Surrogate-model predictions

surrogate HSE06 predicts that Si at a site normally held by Zn with interstitial Mn as its nearest neighbour in wurtzite ZnO (remark: shallow levels aren't counted) has an energy of the +3/+2 transition above the valence band top of 1.02 eV.

ML-estimated HSE06 gives a nearest-neighbor pair of rhenium on the zirconium site and carbon in place of one oxygen atom in HfZrO4 (space group Pc) (an ordered alloy) a binding energy (positive if they attract) (C_O(-2) + Re_Zr(-1) → C_O–Re_Zr(-3)) of 0.39 eV.

surrogate HSE06 gives substitutional Ag on the Hf sublattice paired with Zr replacing a Hf atom in monoclinic HfO2 (space group P21/c) a pair binding energy at total charge -2 of 0.09 eV.

ML-estimated HSE06 gives an empty O lattice site immediately neighbouring an extra C atom between lattice sites in cubic Sc2O3 an association energy for v_O(+2) + C_i(+2) → v_O–C_i(+4) of 0.12 eV.

surrogate HSE06 predicts that Fe interstitial with charge 0 in Al2O3 (corundum) has a kinetic barrier to long-range diffusion of 2.15 eV.

ML-predicted HSE06 predicts that the Sc_Zr-Cu_i complex in monoclinic ZrO2 (space group P21/c) (remark: shallow levels aren't counted) has a transition level for 0/-2 relative to the VBM of 4.81 eV.

surrogate HSE06 predicts that a B_Al substitution paired with a Te atom occupying a N site in w-AlN has a binding energy (attraction positive) for B_Al(0) + Te_N(+1) → B_Al–Te_N(+1) of 1.5 eV.

estimated HSE06 predicts that the nearest-neighbour configuration of the Y-on-Si substitution and the Mg-on-Si substitution in beta-Si3N4 has a binding energy (positive if they attract) (Mg_Si(-1) + Y_Si(-1) → Mg_Si–Y_Si(-2)) of -0.07 eV.